Approximate values: calculated results with some random noise added.

Our approximate HSE06 estimate of the (-6/-4) level relative to the valence band maximum for Ti on the Hf site neighboring a native O interstitial in ferroelectric orthorhombic hafnium oxide (remark: Ti_Hf–O_i(-6) may not be converged) is about 5.77 eV.
The approximate r2SCAN (-2/0) level relative to the valence band maximum for Ge on the Zr site in monoclinic zirconia (P21/c, #14) is about 2.89 eV.
Approximate r2SCAN (0/+2) level relative to the valence band maximum for B on the Mg site neighboring B on the Mg site in rocksalt magnesium oxide: about 3.23 eV.
For Ti on the Mg site neighboring a vacant O site in MgO (magnesium oxide) (Fm-3m, #225) (remark: Ti_Mg–v_O(+4) may not be converged), the (+3/+4) level relative to the valence band maximum at the approximate r2SCAN level of theory is 0.69 eV.
